Surrogate-model predictions

[ML-predicted r²SCAN+rVV10] orthorhombic RuSb2 (110)/cubic Cu3TaS4 (110) stack: ideal work of separation (W_sep) = 0.78 J/m²
[ML-predicted r²SCAN+rVV10] CsCl-type NdCd (111)/bcc Na (110) stack: ideal work of separation (W_sep) = 0.88 J/m²
[ML-predicted r²SCAN+rVV10] fcc Au (100)/TiO2 (100) (P42/mnm) stack (remark: this method failed a lab check: work of separation): ideal work of separation (W_sep) = 0.53 J/m²
[ML-predicted r²SCAN+rVV10] rhombohedral CuInO2 (01-12)/tetragonal MgF2 (110) stack: ideal work of separation (W_sep) = 0.56 J/m²
[ML-predicted r²SCAN+rVV10] hexagonal TiB2 (10-11)/hexagonal VP (10-10) stack: ideal work of separation (W_sep) = 2.8 J/m²
[ML-predicted r²SCAN+rVV10] cubic CoSi (110)/orthorhombic YFeO3 (100) stack (remark: this method failed a lab check: work of separation): ideal work of separation (W_sep) = 1.82 J/m²
[ML-predicted r²SCAN+rVV10] tetragonal TaTe4 (100)/monoclinic Ga2O3 (100) stack (remark: this method failed a lab check: work of separation): ideal work of separation (W_sep) = 0.32 J/m²
[ML-predicted r²SCAN+rVV10] D03 LaMg3 (100)/cubic LaSn3 (100) stack: ideal work of separation (W_sep) = 2.04 J/m²
[ML-predicted r²SCAN+rVV10] HfSiO4 (101) (zircon type) with a W (110) overlayer (remark: this method failed a lab check: a work of adhesion's change between two substrates): separation work = 1.67 J/m²
[ML-predicted r²SCAN+rVV10] Pm-3m AuZn(100) on Pnma BaI2(001) (remark: this method failed a lab check: work of separation): ideal work of separation (W_sep) = 0.49 J/m²
[ML-predicted r²SCAN+rVV10] cubic Cu3Au (100)/rhombohedral NiTiO3 (0001) stack (remark: this method failed a lab check: work of separation): ideal work of separation (W_sep) = 1.54 J/m²
[ML-predicted r²SCAN+rVV10] P-62m Pt2Ge(10-11) on Fm-3m Cu(111): ideal work of separation (W_sep) = 3.07 J/m²
[ML-predicted r²SCAN+rVV10] monoclinic BaTi2O5 (001)/tetragonal MnO2 (110) stack: ideal work of separation (W_sep) = 0.75 J/m²
[ML-predicted r²SCAN+rVV10] orthorhombic Au2O3 (010)/orthorhombic AlInN2 (100) [wurtzite (11-20)] stack: ideal work of separation (W_sep) = 2.97 J/m²
[ML-predicted r²SCAN+rVV10] hexagonal Yb3Si5 (10-11)/tetragonal AgInS2 (101) stack (remark: this method failed a lab check: work of separation): ideal work of separation (W_sep) = 1.73 J/m²
[ML-predicted r²SCAN+rVV10] LaGaO3 (100) (orthorhombic perovskite type) with a NiAl (110) overlayer (remark: this method failed a lab check: a work of adhesion's change between two substrates): separation work = 1.54 J/m²